# Surrogate-model predictions for possibly hypothetical materials (not simulated directly)

| compound | theory | remark | ΔE_form [eV atom⁻¹] |
|---|---|---|---|
| amorphous antimony-selenium-sulfur (15 at.% Sb, 75 at.% Se and 10 at.% S) | ML-r2SCAN+D3 | a learned potential made the glass | 0.02 |
| a-Si14Ti10.9Y10.2O65 | ML-r2SCAN | a learned potential made the glass | -3.22 |
| amorphous gallium-germanium-sulfur (10 at.% Ga, 19 at.% Ge and 71 at.% S) | ML-r2SCAN+D3 | a learned potential made the glass | -0.28 |
| a-Si17.2Y9.9Al9.5O63.4 | ML-r2SCAN | a learned potential made the glass | -3.21 |